{"compound": "crystalline Pd3V gate electrode on a-Al2O3", "method": "ML-DFT-r2SCAN", "remark": "a learned potential made the glass", "work of separation with slabs frozen at the interface geometry [J/m²]": 1.81}
{"compound": "Cu(111) [Fm-3m] contact to In2O3(100) [Ia-3]", "method": "ML-r²SCAN+rVV10 with HSE06 band edges", "remark": "this method failed a lab check", "electron Schottky barrier [eV]": -0.03}
{"compound": "Ba(SeCN)F", "space_group": "Pnma", "method": "ML-HSE06+D3", "ΔHf [eV atom⁻¹]": -1.60}
{"compound": "EuKO2", "space_group": "R-3m, no. 166", "method": "ML-DFT-r2SCAN", "remark": "without LO-TO splitting", "highest optical phonon frequency at Γ [cm-1]": 444}
{"compound": "amorphous Ga24Se76", "method": "ML-DFT-HSE06", "remark": "a learned potential made the glass", "predicted band gap Eg excluding band-tail states [eV]": 1.87}
{"compound": "TiUHfSeO8", "space_group": "Pc, no. 7", "method": "ML-DFT-r2SCAN", "hole effective mass [m_0]": 10.5}
{"compound": "Hf4SiGa3", "space_group": "P6_3/mmc, no. 194", "system": "(10-10) facet", "method": "ML-RPBE", "RPBE adsorption energy of H [eV]": -0.71}
{"compound": "BeGeSb2", "space_group": "I-42d, no. 122", "system": "V_Ge", "method": "ML-r²SCAN with HSE06 band edges", "remark": "further charges may be stable", "(0/+) level relative to the valence band maximum [eV]": 0.01}